Surrogate-model predictions

formula; symmetry; case; theory; result
beta-Ga₂O₃; C2/m; Ge-for-Ga substitution neighboring interstitial Ga; ML-DFT-HSE06; binding energy (positive if they attract) (Fermi level at mid-gap) -1.07 eV
baddeleyite-type HfO₂; -; I-for-O substitution neighboring Cr at an interstitial site; ML-DFT-HSE06; binding energy (positive if they attract) (I_O(+1) + Cr_i(-1) → I_O–Cr_i(0)) 0.9 eV
wurtzite GaN; P63mc; interstitial Ga next to interstitial Ni; ML-predicted DFT-HSE06; binding energy (positive if they attract) (Ga_i(+1) + Ni_i(0) + 2 e⁻ → Ga_i–Ni_i(-1)) 0.82 eV
diamond-cubic Ge; -; Cu at an interstitial site neighboring Li at an interstitial site; surrogate DFT-HSE06; binding energy (positive if they attract) (Fermi level at mid-gap) -0.13 eV